Predictions of a model fitted to DFT for materials that may not exist.

ML-r²SCAN gives orthorhombic Mg$_{6}$AgSn$_{5}$ [Cmmm, no. 65] a wavelength of the dip in R(λ) of 513 nm.
ML-r²SCAN gives tetragonal BaRu$_{2}$Ga$_{2}$Fe [P4/mmm, no. 123] a wavelength of the dip in R(λ) of 559 nm.
ML-r2SCAN+U gives SrSbMn2O6 [I4mm] a wavelength of the dip in R(λ) of 566 nm.
ML-r²SCAN predicts that monoclinic Zn$_{4}$PdIn [C2/c, no. 15] has a wavelength of the dip in R(λ) of 546 nm.
ML-r²SCAN predicts that tetragonal Li$_{4}$Y$_{15}$Al$_{3}$Au$_{12}$ [P4/mmm, no. 123] has a wavelength of the dip in R(λ) of 465 nm.
ML-r²SCAN gives GaMn2Pd2 [P4/mbm] a wavelength of the dip in R(λ) of 519 nm.
ML-r²SCAN predicts that MgGe2 [Fm-3m] has a wavelength of the dip in R(λ) of 509 nm.
ML-r²SCAN gives hexagonal BaHfRh$_{2}$Sc$_{4}$ [P6$_{3}$/mmc, no. 194] a wavelength of the dip in R(λ) of 477 nm.
ML-r²SCAN gives MoRe2C [P-3m1] a wavelength of the dip in R(λ) of 471 nm.
ML-r²SCAN gives cubic Mg$_{3}$ZnFe$_{4}$S$_{8}$ [Pm-3m, no. 221] a wavelength of the dip in R(λ) of 510 nm.
ML-r²SCAN predicts that cubic TiVMoIr [F-43m, no. 216] has a wavelength of the dip in R(λ) of 498 nm.
ML-r²SCAN gives orthorhombic Ba$_{4}$Li$_{7}$Al$_{7}$Au [Imm2, no. 44] a wavelength of the dip in R(λ) of 513 nm.
ML-r²SCAN predicts that orthorhombic Mg$_{3}$Ag$_{2}$Ga$_{9}$ [Immm, no. 71] has a wavelength of the dip in R(λ) of 622 nm.
ML-r²SCAN gives Hf5Rh4Ir [P4/mmm] a wavelength of the dip in R(λ) of 484 nm.
ML-r²SCAN gives AgAl3 [R-3m] a wavelength of the dip in R(λ) of 589 nm.
ML-r²SCAN gives tetragonal Au$_{2}$InAg [P4/mmm, no. 123] a wavelength of the dip in R(λ) of 614 nm.
ML-r²SCAN predicts that monoclinic Ca$_{4}$As$_{2}$Si$_{5}$ [P2/m, no. 10] has a wavelength of the dip in R(λ) of 548 nm.
ML-r²SCAN predicts that orthorhombic Ca$_{6}$AgAu$_{2}$ [Pna2$_{1}$, no. 33] has a wavelength of the dip in R(λ) of 607 nm.
ML-r²SCAN predicts that LaCo2Sn [Fm-3m] has a wavelength of the dip in R(λ) of 516 nm.
ML-r²SCAN predicts that monoclinic ScAlZn$_{11}$ [C2/m, no. 12] has a wavelength of the dip in R(λ) of 636 nm.
ML-r²SCAN gives trigonal Zr$_{2}$TiInC [P-3, no. 147] a wavelength of the dip in R(λ) of 621 nm.
ML-r²SCAN predicts that ScMg8Zn6 [R-3] has a wavelength of the dip in R(λ) of 558 nm.
ML-r²SCAN predicts that orthorhombic Hf$_{2}$Rh$_{3}$Ni$_{3}$ [Pmmm, no. 47] has a wavelength of the dip in R(λ) of 671 nm.
ML-r²SCAN gives Y2ZrThAl3Ge2 [Amm2] a wavelength of the dip in R(λ) of 531 nm.